Rough figures, taken from calculations and perturbed at random

Compound	Space group	Case	Method	Remark	Result
MgO	Fm-3m	vanadium migration by the interstitial mechanism, rock-salt, charge +2, unpaired electrons: 3	approximate r2SCAN	In r2SCAN a form with the displaced host atom further from the guest, or the host further rearranged, lies up to 0.2 eV below the lowest compact form	migration barrier (in all three dimensions) 1.12 eV
NiSi2	Fm-3m	Ti_Ni-V_Ni pair, fluorite-type	approximate r2SCAN	In r2SCAN the search met a form with two or more host atoms on other elements' sites, 1.3 eV under the path's top; The r2SCAN search in 96 sites also met a path whose top is at only about 2.2 eV	migration energy (at least along [1 0 1]) 3.3 eV
alpha-GaN	-	B on Ga's site next to C on N's site	approximate HSE06	B_Ga–C_N(+4) has rearranged away from the named sites; the host may rearrange around C_N(+3)	binding energy evaluated at the valence band's top 2.45 eV
zinc-blende GaSb	-	0 state of S in interstitial configuration	approximate r2SCAN	The final single points moved r2SCAN's barrier by -0.23 eV, so it depends on the k-points, or on which electronic state a run finds	migration energy (in all three dimensions) 0.75 eV
α-Al2O3	-	C_Al-Ga_Al pair	approximate HSE06	-	transition level below conduction band (+3/+2) 7.74 eV
monoclinic ZrO2	P21/c	Ta on Zr's site next to Y on Zr's site	approximate HSE06	-	pair binding energy at total charge 0 -0.1 eV
crystalline InGaZnO4, with Ga and Zn ordered in rows	-	missing indium atom beside zinc on the gallium site	approximate HSE06	Zn_Ga–v_In(0) can rearrange into a lower defect; the host may rearrange around Zn_Ga–v_In(0); Zn_Ga–v_In can rearrange into a lower defect; the host may rearrange around v_In(0)	binding energy (positive if they attract) (Zn_Ga(0) + v_In(0) → Zn_Ga–v_In(0)) 0.64 eV
litharge-type SnO	-	one F atom in place of a host O atom immediately neighbouring the V_Sn defect	approximate HSE06	-	complex binding energy, F_O(+1) + v_Sn(-2) → F_O–v_Sn(-1) 0.9 eV
rutile GeO2	-	Si occupying one Ge site and N substituting for O on neighbouring sites	approximate HSE06	-	binding energy (positive if they attract) (N_O(0) + Si_Ge(0) → N_O–Si_Ge(0)) -0.57 eV
AlAs	-	interstitial Sn carrying total charge +2, zinc-blende	approximate HSE06	-	hopping barrier for long-range diffusion (in all three dimensions) 0.81 eV
SiC	-	interstitial Zn [0], 4H	approximate r2SCAN	-	kinetic barrier to long-range diffusion (within the (0 0 1) plane) 0.53 eV
bixbyite In2O3	-	complex of the H interstitial and W on the In sublattice at nearest-neighbour separation	approximate HSE06	-	binding energy for all-neutral constituents -0.54 eV
β-Ga2O3	-	F at an O site beside C on the O site	approximate HSE06	-	reaction energy gain for C_O(-2) + F_O(+1) → C_O–F_O(-1) 1.58 eV
C	Fd-3m	iron migration by the interstitial mechanism, diamond-cubic, charge 0, unpaired electrons: 2	approximate r2SCAN	-	activation energy for migration (in all three dimensions) 1 eV
CaF2	Fm-3m	mobile interstitial La in the +3 charge state, fluorite-type	approximate HSE06	-	migration barrier (in all three dimensions) 3.5 eV
YF3	Pnma	interstitially diffusing Ge in the +4 charge state, orthorhombic	approximate r2SCAN	-	migration enthalpy (along [0 1 0]) 2.19 eV
Hf0.5Zr0.5O2 in hafnia's polar orthorhombic form, with Hf and Zr in alternate (001) planes	-	Ta-on-Hf substitution paired with Sr on the Hf sublattice at nearest-neighbour distance	approximate HSE06	-	binding energy (attraction positive) for Sr_Hf(-2) + Ta_Hf(0) → Sr_Hf–Ta_Hf(-2) 0.08 eV
wurtzite AlN	-	interstitially diffusing Ga carrying total charge +3	approximate r2SCAN	-	migration enthalpy (within the (0 0 1) plane) 1.26 eV
monoclinic HfO2	-	H_i-N_i complex	approximate HSE06	H_i–N_i can rearrange into a lower defect; N_i can rearrange into a lower defect	binding energy for H_i(+1) + N_i(+2) → H_i–N_i(+3) -0.13 eV
Y3Al5O12	Ia-3d	+4 state of Si interstitial, garnet	approximate HSE06	-	migration barrier (in all three dimensions) 1.81 eV
zinc-blende GaP	F-43m	Te atom occupying a P site next to a H_i interstitial	approximate HSE06	-	binding energy (positive if they attract) (between neutral defects) 2.06 eV
silicon	-	interstitial F next to interstitial H	approximate HSE06	at or just beyond a band edge in HSE06	transition level above valence band (+2/0) 0.51 eV
WS2	P63/mmc	interstitial As atoms, q = -1, bulk 2H	approximate HSE06	In r2SCAN a form with the displaced host atom further from the guest, or the host further rearranged, lies up to 0.3 eV below the lowest compact form	kinetic barrier to long-range diffusion (within the (0 0 1) plane) 1.34 eV
alpha-quartz SiO2	P3221	nearest-neighbor pair of a K_i interstitial and boron in place of one silicon atom	approximate HSE06	the host may rearrange around B_Si–K_i(-2); some electrons of B_Si–K_i(-2) may be the host's own; the host may rearrange around K_i(-1)	equilibrium binding energy at the conduction band's bottom -1.12 eV